The following values are all machine-learning estimates of the named functional's results, rather than calculations or measurements. Some random noise has been added.

What does surrogate HSE give for the binding energy (positive if they attract) (between neutral defects) of V_Zr-Naᵢ in ordered Hf₀.₅Zr₀.₅O₂ (#7, ordered alloy structure)? 7.2 eV.
The binding energy (positive if they attract) (between neutral defects) for W in an interstitial position paired with an As-on-Si substitution in zinc-blende Si0.5Ge0.5 (an ordered alloy), according to surrogate HSE, is -0.1 eV.
Note that the surrogate HSE binding energy (positive if they attract) (between neutral defects) for a pair made of Zn in an interstitial position and Ru in an interstitial position in zincblende SiGe (chemically ordered alloy) is about 1.2 eV.
What does surrogate r²SCAN give for the interface segregation energy of a single Al atom replacing Si at the boundary between Si(111) and a film of Yb3Ge5 (remark: an idealized interface)? -1.0 eV.
According to surrogate r²SCAN, the best-site segregation energy for substitutional Se on the Si site where Re meets Si(110) (remark: an idealized interface) equals -2.0 eV.
For the Zn interstitial at the buried interface of Y5Ge3-covered Ge(111) (remark: an idealized interface), surrogate r²SCAN gives the interface segregation energy (lowest-energy interface site minus semiconductor bulk site) as about -2.9 eV.
Property: bulk-to-interface segregation energy; system: one S atom in place of a host Si atom at the SiGe(110) face beneath a layer of IrSi (MnP type) (remark: an idealized interface); surrogate r²SCAN value: -2.5 eV.
Checked the surrogate HSE neutral binding energy (referenced to the two isolated neutral defects, positive if pairing is favoured) for an extra Au atom on the monolayer and a single Fe adatom side by side in ML MoTe2 and got about 1.42 eV.
The surrogate HSE prediction for the binding energy (positive if they attract) (between neutral defects) of the V(Ca)–V(Ca) pair in fluorite CaF2 is -0.73 eV.
If you need the energy of segregation (dopant at the optimal interface site minus dopant in the semiconductor) for an interstitial Ru atom where HfRh meets Si(100) (remark: an idealized interface), surrogate r²SCAN gives -2.96 eV.
The surrogate r²SCAN prediction for the segregation energy per dopant atom of Ga occupying one Si site located at the Si(110)/ScSn2 (relaxed from COD 2003934) boundary (remark: an idealized interface) is -1.2 eV.
When a vacancy of Sr next to Cd on Ti's site in tetragonal SrTiO3 (I4/mcm) is treated with surrogate HSE, the binding energy (positive if they attract) (between neutral defects) is -0.71 eV.
In the case of a Pd–S defect pair (Pd_Al–Sᵢ) in AlN, the E_b for neutral pair from neutral constituents (energy released on pairing) from surrogate HSE is 3.26 eV.
With the surrogate HSE functional, the binding energy (positive if they attract) (between neutral defects) for the Si_Sb-Ag_i complex in GaSb works out to 0.4 eV.
[surrogate r²SCAN] The interfacial dopant segregation energy for one C atom in place of a host Si atom at an interface site in the Pd5In3/Si(111) stack (remark: an idealized interface) is about -0.9 eV.
The table lists the surrogate r²SCAN dopant segregation energy (best interface site relative to the semiconductor interior, negative if the interface is preferred) for substitutional Al on the Ge site at the interface of Au on Ge(110) (remark: an idealized interface) as -1.2 eV.
Modelling the complex formed when one vanadium atom in an interstitial position joins a complex of one vacancy and three B on adjoining lattice sites in diamond-cubic Ge (Fd$\bar{3}$m, cubic) with surrogate HSE, one finds that the attachment energy (one extra neutral interstitial joining a neutral cluster, positive if bound) is 4.45 eV.
